ML-RPBE predicts that a (001)-oriented La$_9$O$_5$V$_5$ surface (space group #85) has an adsorption energy of CO by RPBE of -1.88 eV. ML-r2SCAN+U+rVV10 predicts that Cl$_6$CrMn (space group #5) has an electron effective mass of 4.2 electron masses. ML-r2SCAN gives amorphous SiO$_2$/HfO$_2$ with a mixed-oxide dipole layer (50% Ba, 50% Te) (remark: a learned potential made the glass; this method failed a lab check; the HfO2 is largely crystalline) a threshold shift of -1.040 V. ML-r2SCAN gives AgMgY$_3$ (space group #63) a predicted band gap of 0.00 eV. ML-r2SCAN predicts that amorphous Sb50Ta29Mg13Ti8 oxide (remark: a learned potential made the glass) has a predicted gap with tail states of 3.03 eV. ML-r2SCAN+rVV10 predicts that amorphous P55Ba41Zr4 oxide (remark: a learned potential made the glass) has a Young's modulus of 41.9 GPa. ML-r2SCAN predicts that ClNaO$_3$ (space group #160) (remark: without LO-TO splitting) has a highest zone-center phonon of 977 cm⁻¹. ML-r2SCAN+rVV10 predicts that C$_{18}$H$_{12}$Sc$_2$O$_{14}$ (space group #217) has a shear modulus of 10.7 GPa.